Estimated by a model fitted to DFT

| Formula | System | Functional | Result |
|---|---|---|---|
| theta-Al$_{2}$O$_{3}$ | pair made of Ga substituting for Al and an interstitial Mn atom (Ga$_\text{Al}$–Mn$_\text{i}$) | ML-predicted HSE | binding energy (positive if they attract) (Ga_Al(0) + Mn_i(+3) → Ga_Al–Mn_i(+3)) 0.01 eV |
| monoclinic ZrO$_{2}$ | pair made of an interstitial Be atom and an O interstitial (Be$_\text{i}$–O$_\text{i}$) | ML-estimated HSE | binding energy (positive if they attract) (Fermi level at the conduction band's bottom) 0.19 eV |
| cuprite (Cu$_{2}$O) | pair made of F substituting for O and an interstitial Be atom (F$_\text{O}$–Be$_\text{i}$) | ML-estimated HSE | binding energy (positive if they attract) (Fermi level at the conduction band's bottom) 0.57 eV |
| wurtzite ZnO | pair made of an interstitial Mn atom and an interstitial Na atom (Mn$_\text{i}$–Na$_\text{i}$) | surrogate HSE | binding energy (positive if they attract) (Mn_i(+2) + Na_i(+1) → Mn_i–Na_i(+3)) -0.77 eV |